ML estimates for possibly hypothetical materials (not first-principles results)

According to ML-r2SCAN meta-GGA, LaSc(BO3)2 (P-1) has a mean electron effective mass of 5.5 electron masses.
At the ML-r2SCAN meta-GGA level, NaZnAs (Pnma) shows a mean electron effective mass of 0.116 electron masses.